Estimates for ideal, clean interfaces

a VH₂(111)/bcc W(110) stack was studied in ML-predicted r2SCAN+rVV10, where its separation work equals 4.64 J m-2.
a KMgF₃(100)/KZnF₃(110) stack was studied in ML-predicted r2SCAN+rVV10, where its separation work equals 0.62 J m-2.